Machine-learning estimates, not calculations

{"formula": "rhombohedral Ba2NF(0001) with a trigonal ZrSe2(0001) overlayer", "xc": "ML-r2SCAN+rVV10", "interface separation energy [J/m²]": 0.6}
{"formula": "cubic GeTe(100) with a hexagonal Ti2AlC(0001) overlayer", "xc": "ML-r2SCAN+rVV10", "remark": "this method failed a lab check: work of separation", "interface separation energy [J/m²]": 3.3}
{"formula": "Rh(111) on ReB2(10−10) (rhenium diboride structure)", "xc": "ML-r2SCAN+rVV10", "remark": "this method has passed no lab check, and failed one on pairs that react", "work of interfacial separation per unit area [J/m²]": 5.2}
{"formula": "P-3m1 Li2CeN2(0001) on I4/mmm OsAl2(101)", "xc": "ML-r2SCAN+rVV10", "interface separation energy [J/m²]": 1.8}
{"formula": "cubic YSe(100) with a cubic Co2MnSi(110) overlayer", "xc": "ML-r2SCAN+rVV10", "interface separation energy [J/m²]": 2}
{"formula": "R-3 BiI3(0001) on R-3m Sr2NBr(0001)", "xc": "ML-r2SCAN+rVV10", "interface separation energy [J/m²]": 0.2}
{"formula": "cubic Mg2Ge(110) with a body-centered cubic Li(110) overlayer", "xc": "ML-r2SCAN+rVV10", "remark": "this method failed a lab check: work of separation", "interface separation energy [J/m²]": 1.2}
{"formula": "Pnma NiGe(001) on Fm-3m ZrO2(110)", "xc": "ML-r2SCAN+rVV10", "remark": "this method failed a lab check: work of separation", "interface separation energy [J/m²]": 1.6}
{"formula": "hexagonal Li3P(0001) with a cubic RuAl(111) overlayer", "xc": "ML-r2SCAN+rVV10", "remark": "this method failed a lab check: work of separation", "interface separation energy [J/m²]": 3.2}
{"formula": "I4/mmm Pt2Si(100) on P4/mmm TaRu(110)", "xc": "ML-r2SCAN+rVV10", "interface separation energy [J/m²]": 4.2}
{"formula": "Pt(111)/WSi2(110)", "xc": "ML-r2SCAN+rVV10", "remark": "this method has passed no lab check, and failed one on pairs that react", "work of interfacial separation per unit area [J/m²]": 4.3}
{"formula": "P63/mmc Hf(0001) on Fm-3m Rh(111)", "xc": "ML-r2SCAN+rVV10", "interface separation energy [J/m²]": 5.8}
{"formula": "tetragonal InBi(001) with a body-centered cubic Li(100) overlayer", "xc": "ML-r2SCAN+rVV10", "interface separation energy [J/m²]": 1.2}
{"formula": "P63/mmc AlTi4N3(0001) on P63/mmc Lu(10-11)", "xc": "ML-r2SCAN+rVV10", "interface separation energy [J/m²]": 3.2}
{"formula": "A15 Nb3Te(100) with a hexagonal BaAg5(11-21) overlayer", "xc": "ML-r2SCAN+rVV10", "interface separation energy [J/m²]": 2.2}
{"formula": "cubic TaC(100) with a hexagonal AuSn(10-11) overlayer", "xc": "ML-r2SCAN+rVV10", "interface separation energy [J/m²]": 1.6}